| Crystal | Symmetry | Functional | Formation energy [eV atom⁻¹] |
|---|---|---|---|
| Pt2RhZn7 | P3m1, No. 156 | ML-r²SCAN | -0.41 |
| Cr3O2 | P4/mbm, No. 127 | ML-GGA-PBEsol | -1.00 |